Task: estimate the ML-r2SCAN+U shifted to the HSE06 gap result for PbMoCl₂F₄ in #2.
Answer: optical constant n at 589 nm 1.98